Estimated by a model fitted to DFT

When the IrSi(101) [Pnma]/SrGa₄(101) [I4/mmm] interface is calculated with ML-r²SCAN+rVV10, the work of separation W_sep is 2.1 J/m².